A fitted model's guesses for known or invented materials.

compound, space group, system, method, remark, result
Ni₂LiZn₂P₃, P6₃/mmc, "neutral Vac_P defect, under phosphorus-rich conditions", ML-r2SCAN, -, formation energy 1.28 eV
fcc aluminum(100) contact on orthorhombic thorium diselenide (100), -, -, ML-r2SCAN+rVV10 with HSE06 band edges, this method failed a lab check, electron barrier -0.12 eV
CeRuPd, Imma, (123) facet, ML-r2SCAN, -, surface energy 1.37 J/m2
NiVO₂, Fd-3m, -, ML-r2SCAN+U, -, electron effective mass 1.71 m_e
amorphous As5Ge68Te27, -, -, ML-r2SCAN+rVV10, a learned potential made the glass, formation energy 0.14 eV/atom
CoTeN₂, P6₃/mmc, -, ML-r2SCAN, -, bulk modulus 88 GPa
film of BaHf on amorphous silica, -, -, ML-r2SCAN, a learned potential made the glass, unrelaxed work of separation 2.57 J/m²
P-phase Cu₂MoS₄, -, Mn_Mo defect, ML-HSE06, further charges may be stable, transition level above valence band (0/-1) 1.00 eV
"InₓGa₁₋ₓAs (x = 0.9375)/InAs₁₋ₓPₓ (x = 0.4375) heterojunction, pseudomorphic on InP(001)", -, -, ML-HSE06 + spin-orbit coupling, this method failed a lab check, electron barrier from the first layer into the second 0.21 eV
hexagonal cadmium selenide (11-20)/cubic SiGe(110) heterostructure, -, -, ML-r2SCAN+rVV10 with HSE06 band edges, -, valence offset (film less substrate) -1.36 eV
tantalum nitride (100)–MoSSe monolayer (Se side down) interface, -, -, ML-r2SCAN+rVV10 with HSE06 band edges, this method failed a lab check, electron barrier 0.45 eV
melt-quenched amorphous In₀.₉₂Mg₀.₀₈O₀.₇₃N₀.₄₉, -, -, ML-r2SCAN with HSE06's shift, a learned potential made the glass; this method failed a lab check, estimated Tauc gap 1.61 eV